Estimates from a network trained on simulations for real and hypothetical materials (not calculations)

With ML-r²SCAN+rVV10, we obtain for Rb3 Se3 W1 [C2/c] a modulus of rigidity of 7.2 GPa.
With ML-r²SCAN+U, we obtain for Fe1 O6 Rh1 Sr3 [R-3c] a modulus of rigidity of 68 GPa.
Calculations on Mo1 N2 Zr1 [Pmmn] with ML-r2SCAN yield a modulus of rigidity of 188 GPa.
Calculations on B6 Ni20 Sn2 V1 [P42/mcm] with ML-r2SCAN yield a modulus of rigidity of 93 GPa.